Values estimated by a neural network for materials that may not exist.

ML-r²SCAN run on tetragonal GdTi₇InSi₇Ni₇Pd (P4̄2m) finished: elastic stiffness constant C11 = 263 GPa
ML-r2SCAN+U run on trigonal Mo₂LiP₄O₁₈ (P3) finished: vib. free energy (298 K) = 64 meV/atom
ML-r2SCAN+rVV10 run on tetragonal Fe₂CdP₂ (I4/mmm) finished: spin polarization ratio at the Fermi energy (absolute value) = 0.0 %
ML-r²SCAN run on orthorhombic Sn₂Rh₃Mg (Cmmm) finished: SOC-corrected cohesive energy = 4.47 eV per atom
ML-r2SCAN+rVV10 run on tetragonal AgLaSb₂ (P4/nmm), neutral vacant antimony site (Va_Sb), Sb-rich conditions finished: unrelaxed formation energy E_f = 1.49 eV
ML-r2SCAN with HSE06 band edges run on Au₂Bi/3C-SiC (001) contact (remark: this method failed a lab check) finished: EF − Ev at the interface = 1.67 eV
ML-r2SCAN+SOC run on triclinic ZrNi₂O₄ (P1) finished: r2SCAN band gap with spin-orbit coupling = 2.04 eV
ML-r²SCAN run on RbPF6 (P1) finished: vib. free energy (1000 K) = -271 meV/atom